Estimates, from a fitted model

For each compound: ML-estimated band-gap energy [eV]; ML-estimated ΔH_f [eV atom⁻¹]; ML-estimated θ_D [kelvins]; ML-estimated high-frequency relative permittivity
Ge0.25Si0.75O2 (space group P41212, tetragonal) = 7.16, -2.87, 477, 2.3
RbMgPO4 = 7.26, -2.86, 400, 2.3
La4Te2P2O9 = 2.76, -3.11, 312, 4.7
La1.2Y1.8InGe0.5S7 = 2.35, -1.80, 296, 6.4
Ta2Tl3CrS12 = 1.28, -0.66, 179, 6.7
Cu3NbS3.7Se0.3 (space group P-43m, cubic) = 2.50, -0.71, 289, 5.7
GdCoO0.3S0.7Se = 0.87, -1.60, 242, 9
Si0.96Ge0.04C = 2.82, -0.35, 1081, 6.6